| Formula | Space group | Method | Estimated energy band gap [eV] |
|---|---|---|---|
| LaPd3Sn2 | C2/m | ML-DFT (r2SCAN) | 0.00 |